Calculated results with some random noise added

| Compound | Symmetry | Case | Method | Binding energy (positive if they attract) (v_Ge(-2) + H_i(-1) → v_Ge–H_i(-3)) [eV] |
|---|---|---|---|---|
| diamond-cubic Ge | Fd-3m | vacancy of Ge next to interstitial H | approximate DFT-HSE06 | 1.81 |